Estimates, from a fitted model

Each compound, then its ML-estimated heat of formation [eV/atom]
P3.7998As0.4222Sb | -0.03
Ag2AlGe2Tm | -0.40
Pt2C2 | 0.29
Ag8SnTe6 | -0.17
Ccc2 Rb2Si2O5 | -2.9
Tm0.96Te0.98O0.02 | -1.6
Rb2SbH5 | -0.17
Ca3Hg2AsI7 | -1.2
SbIr | -0.33
CF3 | -1.7
RhP5 | -0.48
Bi0.92La0.08CoO2.985 | -1.4
NaOK | -1.4
C2/m Gd2N3 | -1.3
NaTm9Ta3ReO25 | -3.5
Co4Te | 0.00
La2BeFe2SeS6 | -1.5
Fe16O7 | -0.73
LiNdO2 | -3.1
Sr3LiNbS6 | -1.9
Ni1.88Co0.12B | -0.29
Al2FeBiBrO5 | -2.3
LuMn12 | -0.06
Zn3Rb2Se2 | -0.9